{"compound": "(10-1)-oriented Mg2Cd4Sb15Rh3 surface", "space_group": "C2/m, #12", "method": "ML-r²SCAN+rVV10", "surface energy σ [J/m²]": 0.68}
{"compound": "(100)-oriented Mg3Zn23Se2S24O6 surface", "space_group": "C2, #5", "method": "ML-r2SCAN", "surface energy σ [J/m²]": 0.56}
{"compound": "(112)-oriented SrBi2 surface", "space_group": "P2_1/m, #11", "method": "ML-r2SCAN", "surface energy σ [J/m²]": 0.43}
{"compound": "(100)-oriented VMoMn4 surface", "space_group": "F-43m, #216", "method": "ML-r2SCAN", "surface energy σ [J/m²]": 2.41}
{"compound": "(100)-oriented Li2PaS3 surface", "space_group": "C2/m, #12", "method": "ML-r2SCAN", "surface energy σ [J/m²]": 0.44}
{"compound": "TaCaAg8Au2", "space_group": "Pmmm", "system": "(120) surface", "method": "ML-PBEsol", "surface energy σ [J/m²]": 1.10}
{"compound": "(001)-oriented V2Sn4ClO8F3 surface", "space_group": "P2_1, #4", "method": "ML-r2SCAN", "surface energy σ [J/m²]": 0.16}
{"compound": "(110)-oriented Ba2MgH6 surface", "space_group": "Fm-3m, #225", "method": "ML-r2SCAN", "surface energy σ [J/m²]": 0.51}
{"compound": "MgFe2O4", "space_group": "Fd-3m", "system": "(211) surface", "method": "ML-r²SCAN+U+rVV10", "surface energy σ [J/m²]": 1.74}
{"compound": "(001)-oriented YSc2Fe surface", "space_group": "P2_1/m, #11", "method": "ML-r2SCAN", "surface energy σ [J/m²]": 1.03}
{"compound": "BaSrTb4O8", "space_group": "P1", "system": "(001) surface", "method": "ML-r2SCAN", "surface energy σ [J/m²]": 1.00}
{"compound": "TeWC2", "space_group": "Pnma", "system": "(001) surface", "method": "ML-r2SCAN", "surface energy σ [J/m²]": 0.08}